As0.59Te0.41 glass | an ML model of a learned potential | density 5.23 g/cm^3
Si0.44Y0.33Al0.23O1.72 glass | an ML model of a learned potential | density 3.42 g/cm^3
tellurium strontium aluminum oxynitride glass (Te0.64Sr0.23Al0.13O1.438N0.178) | an ML model of a learned potential | density 4.48 g/cm^3
Te0.42Ge0.32Se0.16As0.1 glass | an ML model of a learned potential | density 4.99 g/cm^3
amorphous Ge9Sb4Se68S19 | an ML model of a learned potential | density 3.78 g/cm^3
Sb0.34Sn0.27S0.17Si0.16Se0.06 glass | an ML model of a learned potential | density 4.94 g/cm^3
amorphous Si64Th36 oxide | an ML model of a learned potential | density 3.67 g/cm^3
S0.84Si0.1Ca0.06 glass | an ML model of a learned potential | density 1.94 g/cm^3
Al0.65Y0.22Ga0.13Ox glass | an ML model of a learned potential | density 3.68 g/cm^3
magnesium silicon yttrium oxynitride glass (Mg0.55Si0.35Y0.1O0.774N0.417) | an ML model of a learned potential | density 3.19 g/cm^3
amorphous Mg55Si40Ti5 oxide | an ML model of a learned potential | density 2.73 g/cm^3
amorphous Si50Y25Ti16Al9 oxide | an ML model of a learned potential | density 3.27 g/cm^3